Formula & Symmetry & System & Theory & Remark & Result \\
\hline
Y8ZrN6 & R-3 & - & ML-DFT (LDA) & - & formation energy -1.63 eV/atom \\
Cu3Ba2(010) & Cmcm & - & ML-RPBE & - & adsorption energy of N by RPBE -0.06 eV \\
Hg2N3Br & C2/c & - & ML-r²SCAN and r²SCAN+rVV10 & - & static dielectric constant 12.0 \\
CuNi4O5 & P3m1 & 300 K & ML-r²SCAN+U & - & isotopically pure lattice thermal conductivity 13.8 W/(m K) \\
GeO2(10-10) (P3121) on top of MgI2(0001) (P-3m1) & - & - & ML-r²SCAN+rVV10 with HSE06 band edges & - & valence offset (film less substrate) -2.80 eV \\
N in the Au matrix (T = 900 K) & - & - & ML-DFT (r2SCAN) & - & free energy of segregation to grain boundaries -0.29 eV \\
GaN–a-Y0.7Ga0.3O1.5 interface & - & - & ML-r²SCAN with hybrid band edges & a learned potential made the glass; this method failed a lab check & electron barrier 1.18 eV \\
LaMg2(110) (Fd-3m) covered by HfSiO4(101) (I41/amd) & - & - & ML-r²SCAN+rVV10 & this method failed a lab check & work of separation 2.04 J/m² \\
GaAs (gallium monoarsenide) & P63mc & Ga on the As site (Ga(As)) & ML-r²SCAN with HSE06 band edges & further charges may be stable & transition level above valence band (0/-1) 0.30 eV \\
PdCaSc2 & P4/mmm & - & ML-DFT (r2SCAN) & - & formation energy -0.38 eV/atom \\
ordered MgTe0.8Se0.2(11-20) & P3m1 & from the bulk band edges & ML-r²SCAN+rVV10 & - & ionization energy 5.93 eV \\
monolayer ZrSe2 on a Fe(110) electrode & - & - & ML-r²SCAN+rVV10 with HSE06 band edges & this method failed a lab check & electron barrier 0.31 eV \\